Formula & Symmetry & Functional & Luminous transmittance of a 10 nm thick film [%] \\
\hline
Sc₃IrIn₃Ga₂ & R3m, rhombohedral & ML-r2SCAN & 21 \\
LaPt2GaTa & P4/nmm & ML-r2SCAN & 28 \\
Sc3Zn & Pmma & ML-r2SCAN & 28 \\
Si₃WN₄ & Pm-3m, cubic & ML-r2SCAN & 42 \\
Zr₅Ni₂Ru & C2/m, monoclinic & ML-r2SCAN & 21 \\
Sr₂Ag₃TiSn₄ & P-4m2, tetragonal & ML-r2SCAN & 29 \\
Ca₂Ni₃CuSb₄ & P-4m2, tetragonal & ML-r2SCAN & 48 \\
Y2InC & P63/mmc & ML-r2SCAN & 42 \\
SrAl₁₄In & P4/mmm, tetragonal & ML-r2SCAN & 9 \\
Ca₅ZnNi₆ & Immm, orthorhombic & ML-r2SCAN & 37 \\
SrCuP₂ & Cmcm, orthorhombic & ML-r2SCAN & 53 \\
Th2Ni3RuGe4 & P4mm & ML-r2SCAN & 27 \\
SnGe₃ & P6₃/mmc, hexagonal & ML-r2SCAN & 20 \\
CoSb3As & I4mm & ML-r2SCAN & 11 \\
Zr₂Ni₂In & P4/mbm, tetragonal & ML-r2SCAN & 21 \\
La₄IrGa₃ & Pmm2, orthorhombic & ML-r2SCAN & 26 \\